# Neural-network predictions (not calculations)

ML-r2SCAN run on amorphous Ge84Mg16 oxide (remark: a learned potential made the glass) finished: estimated gap with tail states = 3.44 eV
ML-r2SCAN+rVV10 run on rhombohedral Ag2Cd6InNd(01-18) in R3m, rhombohedral finished: surface energy = 0.94 J/m2